Properties predicted by machine learning for real and hypothetical materials (not simulated directly):

Ca7Cu3 (P63mc); ML-r2SCAN meta-GGA; electronic DOS at the Fermi energy: 0.7 per eV per atom
Y3Ag2Al2 (C2/m); ML-r2SCAN meta-GGA; electronic DOS at the Fermi energy: 0.65 per eV per atom
Sc3Ru2Ge (P4/mmm); ML-r2SCAN meta-GGA; electronic DOS at the Fermi energy: 0.35 per eV per atom
LaPd2Sb (Cmcm); ML-r2SCAN meta-GGA; electronic DOS at the Fermi energy: 0.48 per eV per atom
Co3PdPt12 (P4/mmm); ML-r2SCAN meta-GGA; electronic DOS at the Fermi energy: 0.9 per eV per atom
LaAuBi2 (I4/mmm); ML-r²SCAN+rVV10; electronic DOS at the Fermi energy: 0.34 per eV per atom
Sr2Rh3Bi4 (Fmmm); ML-r²SCAN+rVV10; electronic DOS at the Fermi energy: 0.45 per eV per atom
Ta5Mo3 (Im-3m); ML-r2SCAN meta-GGA; electronic DOS at the Fermi energy: 0.9 per eV per atom
Sr8Mn5Zn3Hg4 (Pmn21); ML-r2SCAN meta-GGA; electronic DOS at the Fermi energy: 0.51 per eV per atom
Ca3ZrSn4Ru5 (C2221); ML-r²SCAN+rVV10; electronic DOS at the Fermi energy: 0.45 per eV per atom
Mn3Sn5 (I4/mmm); ML-r2SCAN meta-GGA; electronic DOS at the Fermi energy: 0.50 per eV per atom
Hf2Zr2CuAu (Cmmm); ML-r2SCAN meta-GGA; electronic DOS at the Fermi energy: 0.48 per eV per atom